Read every value below as a machine-learned estimate of what the stated method would give, not as a calculation or measurement. Some random noise has been added.

Next is interstitial Zn bound to a complex of one vacancy and four Sb on adjoining lattice sites in diamond cubic silicon, where ML-predicted HSE06 puts the interstitial trapping energy (energy before capture minus energy after, neutral charge states throughout) at about 3.27 eV.
The ML-predicted r²SCAN functional places the dopant segregation energy (best interface site relative to the semiconductor interior, negative if the interface is preferred) for the ScIr/Si(111) heterointerface hosting the vanadium interstitial (remark: an idealized interface) at -2.33 eV.
The ML-predicted HSE06 result for the binding energy (positive if they attract) (between neutral defects) of the complex formed by bromine substituting for sulfur and chlorine at an interstitial site in 2H-WS₂ (#194) is about 1.3 eV.
The table lists the ML-predicted HSE06 binding energy of the complex for neutral defects (positive = bound) for Li on Zn's site next to Na on Zn's site in wurtzite ZnO (P63mc) as 0.02 eV.
Q: What is the ML-predicted r2SCAN+rVV10 relaxed separation work for NiGe(111) coated with Os(0001), with S at a coverage of 0.75 ML at the boundary (remark: this method has passed no lab check, and failed one on pairs that react)? A: 0.82 J m-2.
ML-predicted r²SCAN | O at an interstitial site sitting between the TiN film and the Si(111) surface (remark: an idealized interface) | interfacial segregation energy (energy at the preferred interface site, taking the semiconductor interior as zero) | -0.97 eV
Result for a barium-for-calcium substitution neighboring a selenium-for-fluorine substitution in cubic CaF<sub>2</sub>, ML-predicted HSE06 level, E<sub>b</sub> for neutral pair from neutral constituents (> 0 is attractive): -0.51 eV.
The entry for an interface holding N at an areal density of 3.6 nm^-2 between W(110) and YAlO3(010) (remark: this method failed a lab check: a work of adhesion's change between two substrates) records the ML-predicted r2SCAN+rVV10 relaxed interfacial work of separation as 2.6 J m-2.
With ML-predicted HSE06, the association energy for neutral defects (> 0 is attractive) for Be on Cd's site next to Bi on Cd's site in zinc-blende CdTe (F-43m) is 0.8 eV.
Our ML-predicted HSE06 estimate of the binding energy (positive if they attract) (between neutral defects) for a Zn_{Ge}-Agᵢ pair in zinc-blende Si₀.₅Ge₀.₅ (F-43m, an ordered alloy) is 1.48 eV.
